## iridium(111) bonded to Ca-terminated calcium stannate (010)
ML-r²SCAN+rVV10 with HSE06 band edges results
φBn: 1.00 eV